# Properties predicted by machine learning for possibly hypothetical materials

Q: What does ML-r2SCAN+U give for RuCoMgO6 (space group P42nm, #102)?
A: The electron eff. mass (ab plane) is 2.0 m_0.

Task: estimate the ML-r2SCAN+rVV10 result for Fr2SbBr5 (space group I4mm).
Answer: electron eff. mass (ab plane) 0.8 m_0

Task: estimate the ML-DFT (r2SCAN) result for PbHfNa4F12 (space group P42/mnm, #136).
Answer: electron eff. mass (ab plane) 1.3 m_0

Task: estimate the ML-DFT (r2SCAN) result for AgScS2 (space group P63/mmc).
Answer: electron eff. mass (ab plane) 0.7 m_0

Q: What does ML-DFT (r2SCAN) give for rhombohedral pyrochlore Zn2La3Sb3O14?
A: The electron eff. mass (ab plane) is 0.4 m_0.

Q: What does ML-DFT (r2SCAN) give for Ga2CuSiAg3Se7 (space group I-42m, #121)?
A: The electron eff. mass (ab plane) is 0.11 m_0.

Q: What does ML-DFT (r2SCAN) give for CrSrTeO6 (space group P-31c, #163)?
A: The electron eff. mass (ab plane) is 20 m_0.

Task: estimate the ML-DFT (r2SCAN) result for Mg3Sb2Al12Se24 (space group I-4m2, #119).
Answer: electron eff. mass (ab plane) 1.0 m_0

Task: estimate the ML-DFT (r2SCAN) result for PbCaBa2F8 (space group P4/mmm, #123).
Answer: electron eff. mass (ab plane) 0.9 m_0

Task: estimate the ML-DFT (r2SCAN) result for Sn2Sr3O7 (space group I4/mmm, #139).
Answer: electron eff. mass (ab plane) 0.3 m_0

Q: What does ML-DFT (r2SCAN) give for BaBiAsO6 (space group P312)?
A: The electron eff. mass (ab plane) is 0.5 m_0.

Task: estimate the ML-DFT (r2SCAN) result for PtCaSr3O6 (space group R-3c, #167).
Answer: electron eff. mass (ab plane) 5 m_0